Estimates for ideal, clean interfaces

formula, functional, remark, result
Fm-3m RbBr(100) on Fm-3m GeTe(100), estimated r2SCAN+rVV10, -, work of interfacial separation 0.2 J/m²
Pm-3m TbHg(110) on I-42d AgGaS2(101), estimated r2SCAN+rVV10, this method failed a lab check: work of separation, work of interfacial separation 1.9 J/m²
cubic PrH2(111)/tetragonal NbP(001), estimated r2SCAN+rVV10, -, work of interfacial separation 2.6 J/m²
TaN-terminated Ta2N(10−11) with a Ni(111) overlayer, estimated r2SCAN+rVV10, "this method has passed no lab check, and failed one on pairs that react", work of separation (WoS) 3.4 J/m²
cubic Ag(100)/cubic NiSi2(111), estimated r2SCAN+rVV10, -, work of interfacial separation 2 J/m²
orthorhombic Cu2GeTe3(101)/cubic Co2MnSn(111), estimated r2SCAN+rVV10, -, work of interfacial separation 2.7 J/m²
monoclinic Ga2Se3(010)/cubic BeTe(110), estimated r2SCAN+rVV10, -, work of interfacial separation 1 J/m²
cubic Fe(111)/cubic LaSn3(111), estimated r2SCAN+rVV10, -, work of interfacial separation 2.5 J/m²
hexagonal Cr2AlC(0001)/orthorhombic FeB(001), estimated r2SCAN+rVV10, -, work of interfacial separation 4.8 J/m²
tetragonal TaMoN(001)/hexagonal Ho(0001), estimated r2SCAN+rVV10, -, work of interfacial separation 2.6 J/m²
trigonal Sb2Te(0001)/cubic LaZn(100), estimated r2SCAN+rVV10, -, work of interfacial separation 2.1 J/m²
orthorhombic Sb2S3(100)/cubic GaP(100), estimated r2SCAN+rVV10, -, work of interfacial separation 0.5 J/m²